Output of a DFT surrogate for known or invented materials (not simulated directly)

Calculations on BeO₇Si₂Sr₂ (C2/c) with ML-r²SCAN yield an average lattice thermal conductivity κL at room temperature without isotope scattering (Boltzmann transport equation, r2SCAN) of 4.5 W/m·K. With ML-r2SCAN+rVV10, we obtain for 2L-V₂MnS₄ (remark: this method failed a lab check) an interfacial work of separation of 0.374 J/m2. With ML-HSE06, we obtain for a Te antisite on the Cd site (Te_Cd) in BeCdTe₂ (Pmc2₁) (remark: further charges may be stable) a charge-state transition level (+/0) referenced to the VBM of 0.31 eV. With ML-r2SCAN+rVV10 with HSE06 band edges, we obtain for bcc Nb(110)/tetragonal Bi₂O₂Te(101), fit 2 (remark: this method failed a lab check) an n-type SBH of -0.70 eV.